Machine-learning estimates, not calculations

Calculations on Sb on interstitial sites, q = +1 in Ge (space group Fd-3m) (diamond-cubic) with ML-r2SCAN yield a migration barrier of 0.91 eV.
Calculations on interstitial Be [+2] in Cu2O (cuprite) with ML-HSE06 yield a rate-limiting migration barrier of 0.55 eV.
With estimated r2SCAN, we obtain for the interstitial Ti atom [0] in SiC (4H) a migration energy of 2.73 eV.
With surrogate r2SCAN, we obtain for Pt migration by the interstitial mechanism in ZnS (space group F-43m) (zinc-blende, charge 0) a long-range migration barrier of 0.83 eV.
Calculations on Ta_Ca with a neighbouring V_Ca in the -1 charge state in CaF2 (fluorite-type) with ML-estimated r2SCAN yield an activation energy for migration of 2.8 eV.
Calculations on Ru on interstitial sites in the +2 charge state in BN (space group P63/mmc) (hexagonal) with ML-estimated r2SCAN yield a migration barrier of 0.78 eV.
With ML-predicted r2SCAN, we obtain for carbon migration by the vacancy mechanism in GaAs (space group F-43m) (zinc-blende, on As's site, paired with a vacancy of As, charge +2) a migration barrier of 2.32 eV.
Calculations on As_i in the +1 charge state in bixbyite Y2O3 with ML-predicted r2SCAN yield a rate-limiting migration barrier of 1.06 eV.
Calculations on interstitial Ta diffusion in LaAlO3 (space group R-3c) (rhombohedral, charge +1) with estimated r2SCAN yield a migration barrier of 1.63 eV.
Calculations on interstitial Mn atoms in the +3 charge state in ZnTe (zinc-blende) with ML-predicted r2SCAN yield a migration barrier of 0.86 eV.
Calculations on Ga_i, q = +1 in BeO (wurtzite) with surrogate HSE06 yield an energy barrier for diffusion (excluding formation) of 0.83 eV.
With ML-predicted r2SCAN, we obtain for the Fe interstitial with charge +2 in Si (diamond-cubic) an energy barrier for diffusion (excluding formation) of 0.69 eV.
With ML-r2SCAN, we obtain for migration of interstitial Ta in ZrO2 (space group P42/nmc) (tetragonal, charge +5) a rate-limiting migration barrier of 2.68 eV.
Calculations on interstitial C diffusion in SiO2 (space group P3221) (α-quartz, charge -2) with ML-predicted HSE06 yield an activation energy for migration of 2.08 eV.
Calculations on the +1 state of interstitial I in MgO (rock-salt) with surrogate HSE06 yield an activation energy for migration of 1.82 eV.
With ML-predicted HSE06, we obtain for As_i, q = +5 in rutile GeO2 an energy barrier for diffusion (excluding formation) of 1.21 eV.